Estimates, from a fitted model

Each compound, then its ML-estimated thermal conductivity κ [W/(cm K)]
Ti1.007S1.94O0.06 [P-3m1]: 0.049
Sr0.8Ca0.2F2: 0.036
La3Ge4: 0.026
SrBi2S4: 0.0080
CaTmNi: 0.21
Na3ZnSbSe4: 0.0064
CsNdW2O8: 0.022
RbAg9Te5: 0.0020
HgTe0.9Se0.1: 0.009
Ni2P0.9Sb0.1: 0.16
Sn0.09Ge0.91Se: 0.010
RbSn2Cl5: 0.0057
EuAg3Cl6: 0.0055
B13.85Al0.15H10: 0.068
Hf0.5Sn0.5S2: 0.031
Ta4SnTe4: 0.015
Cs2Mg3Si4P8: 0.034
HfAl0.9Zn2.1 [No. 221]: 0.46
RbFeTe2 [No. 225]: 0.018
Ca2.9Fe0.1Al2Si3O12H0.28: 0.058
Sb2ZnGe: 0.074
P2S5: 0.036
YbPd2Sb2: 0.16
Na2TiO3: 0.029